Au (gold), dilute limit of Ag doping; ML-r2SCAN; solution energy relative to the elemental solute -0.20 eV